Task: estimate the ML-HSE06 result for the point defect H(i) in WY2O6 (P212121, No. 19) (remark: further charges may be stable).
Answer: (0/-) thermodynamic transition level above the valence band edge 4.56 eV

Q: What does ML-r²SCAN+rVV10 give for rhombohedral LiPb (11-20) on monoclinic Sr2Ru3O10 (100) (remark: this method failed a lab check)?
A: The W_sep is 2.48 J/m2.

Task: estimate the ML-r²SCAN, quasi-harmonic to first order result for SrCu3HgPt9W (Pm).
Answer: α_V/3 at 300 K (r2SCAN) 10.8 ppm/°C

Task: estimate the ML-r²SCAN+rVV10 result for Fm-3m CaF2(111) on F-43m TiNiSn(110) (remark: this method failed a lab check).
Answer: W_sep 0.92 J/m2

Task: estimate the ML-HSE06 result for Ga2CaGe2O8 (C2/c, No. 15).
Answer: predicted band gap E_g 5.04 eV

Q: What does ML-r2SCAN give for Ti at infinite dilution in body-centered cubic V?
A: The solution enthalpy referenced to the pure solute element is 0.38 eV.

Task: estimate the ML model of a learned potential result for amorphous Si22Sb15Te63.
Answer: density ρ 4.81 g/cm^3

Task: estimate the ML-r²SCAN+rVV10 result for InSiS3 (C2/m, No. 12) (remark: without LO-TO splitting).
Answer: highest phonon wavenumber at q = 0 (without LO–TO splitting) 568 cm^-1

Task: estimate the ML-r²SCAN+rVV10 result for VAgRb2S4(001) surface (Fddd, No. 70).
Answer: IP 4.59 eV

Q: What does ML-r2SCAN give for Co2AlSn (Fm-3m)?
A: The predicted band gap E_g is 0.00 eV.

Task: estimate the ML-r2SCAN result for BaSr10Be6Os6 (Fm-3m).
Answer: formation energy from the elements 0.08 eV atom⁻¹

Q: What does ML-r2SCAN give for La32As8P23N(211) surface (I-42m, No. 121)?
A: The surface energy σ is 0.94 J/m2.